an ML model of the study of a defect (r2SCAN, against HSE06's band edges) predicts that a gallium substitutional on titanium (Ga<sub>Ti</sub>) in TiSnSe<sub>3</sub> (No. 62) (remark: further charges may be stable) has a defect's formation energy in mid-gap, under the growth that favours it of 0.61 eV.